TiGa6Li3Cs5F30 in Cm, #8; ML-r2SCAN; E_f: -3.17 eV atom⁻¹
KW11O47I in P1, #1; ML-optB86b-vdW; E_f: -1.82 eV atom⁻¹